Estimates for ideal, clean interfaces

According to surrogate r²SCAN+rVV10, HfO2(10-1) (P21/c)/MgAl2C2(10-11) (P-3m1) has a work of separation of 1.77 J/m2.
According to surrogate r²SCAN+rVV10, MoO2(100) (P42/mnm)/RbHoSe2(0001) (R-3m) (remark: this method failed a lab check: work of separation) has a work of separation of 0.35 J/m2.
At the surrogate r²SCAN+rVV10 level, LuIr2(110) (Fd-3m)/Ta2N(10-10) (P-31m) shows a work of separation of 4.4 J/m2.
At the surrogate r²SCAN+rVV10 level, TiSi2(010) (Fddd)/Ru(0001) (P63/mmc) shows a work of separation of 4.6 J/m2.